Surrogate-model predictions

surrogate HSE06 gives the nickel–titanium complex (NiC–TiSi) in 4H-carborundum [P63mc] an Eb (> 0 is attractive) for (Ni_C–Ti_Si)′ formed from Ni_C′ + Ti_Si^{×} of 0.85 eV.